formula  symmetry  functional  Debye temperature [K]
Sr₃InN  Pm3̄m, cubic  ML-r2SCAN+rVV10  268